Surrogate-model predictions

Calculations on Hf-site Li adjacent to vanadium at an interstitial site in baddeleyite-type hafnia with ML-predicted HSE06 hybrid DFT (remark: shallow levels aren't counted) yield a (3+/2+) triple donor level below the conduction band of 5.64 eV.